Throughout this document, values are a machine-learned model's estimates of what the named functional would produce, not calculations or measurements. Some random noise has been added.

For substitutional As on the Si site located at the Si(110)/Mg boundary (remark: an idealized interface), the best-site segregation energy expected from surrogate r2SCAN is -1.4 eV.
Based on surrogate r2SCAN, the work of adhesion (energy per area to part the interface into relaxed surfaces, leaving the impurity where the energy is lower) for the Pb(111)-on-ZrO2(-111) (baddeleyite structure) interface carrying a sheet density of 6.0e14 Cl atoms per cm² (remark: not checked against measurements) is estimated at about 0.7 J/m2.
In the case of a single Ni interstitial paired with the As-on-Ga substitution at nearest-neighbour distance in β-Ga2O3 (remark: all defects neutral), the defect-pair binding energy from surrogate HSE06 is 1.1 eV.
Within surrogate HSE06, the association energy (energy released on pairing, with all species neutral) for B substituting for Ge as a nearest neighbour of the S_i defect in SiGe, ordered as zinc blende (the real alloy is random) comes to about 0.99 eV.
Using surrogate HSE06, we find that the defect binding energy (pair and separate parts all uncharged, positive means bound) for a single Mn interstitial directly beside Be on the Ge sublattice in SiGe, ordered as zinc blende (the real alloy is random) is 2.10 eV.
Surrogate HSE06 predicts the binding energy (neutral pair relative to its separate neutral parts, positive if bound) for a single Zn interstitial in the first coordination shell of Si on the Ge sublattice in Ge to be 0.50 eV.
If surrogate r2SCAN is used for interstitial Ni located at the Si(111)/HfGe boundary (remark: an idealized interface), the resulting interface segregation energy (referenced to the dopant inside the semiconductor, negative if the best interface site attracts it) is -2.0 eV.
Q: What is the surrogate r2SCAN segregation energy (dopant energy at the best interface site minus that inside the semiconductor) for an interface between CuTe and Si(001) containing substitutional Ga on the Si site (remark: an idealized interface)? A: about -1.2 eV.
Surrogate HSE06 predicts the incremental binding energy (separate cluster and interstitial minus the combined complex, all neutral) for one Cr atom in an interstitial position added to the vacancy-centred P2V cluster in Si to be 2.7 eV.
